Machine-learning estimates for materials that may not exist.

crystal & space group & system & functional & remark & result \\
\hline
Mg6WO8 & Cmmm & - & ML-DFT (r2SCAN) & - & estimated band gap 0.73 eV \\
Ca$_2$VO$_4$ & No. 141 & (0 0 1) face, from the bulk band edges & ML-r2SCAN+U & - & ionization potential (IP) 3.04 eV \\
AgSnO(AsO4) & C2/c & nitrogen atom occupying an oxygen lattice site & ML-r2SCAN with HSE06 band edges & further charges may be stable & (+1/0) CTL above the VBM 0.25 eV \\
TlIn$_3$S$_5$ & No. 12 & Tl vacancy (V$_\text{Tl}$), in the growth environment that most promotes this defect & ML-r2SCAN+rVV10 with HSE06 band edges & further charges may be stable & E$_{form}$ (E$_F$ at midgap) 0.31 eV \\
barium fluoride (110)/tantalum (110) interface & - & - & ML-r2SCAN+rVV10 & this method failed a lab check & interfacial cleavage energy 0.68 J m⁻² \\
Ba2V2O7 & P-1 & - & ML-DFT (r2SCAN) & - & estimated band gap 3.83 eV \\
hafnium carbide/c-BN (110) metal-semiconductor junction & - & - & ML-r2SCAN with HSE06 band edges & this method failed a lab check & n-type barrier height 3.17 eV \\
In$_{32}$Sb$_2$Te$_{15}$Se$_{31}$ & No. 6 & - & ML-HSEsol & - & estimated band gap 1.27 eV \\
La2BC & C2/m & (100) surface & ML-DFT (PBEsol) & - & surface formation energy 0.51 J m⁻² \\
Ni(IO$_3$)$_2$ & No. 143 & I–Ni antisite pair, charge: 0 & ML-DFT (r2SCAN) & - & close anti-site pair energy 3.08 eV \\
melt-quenched amorphous Al$_{29.4}$Zr$_{5.4}$Hf$_{3.4}$O$_{61.8}$ & - & - & ML-r2SCAN with HSE06's shift & a learned potential made the glass; this method failed a lab check & estimated Tauc gap 5.65 eV \\
HgZnTe$_2$ & No. 31 & - & ML-r2SCAN+rVV10 & - & modulus of elasticity in shear 17.7 GPa \\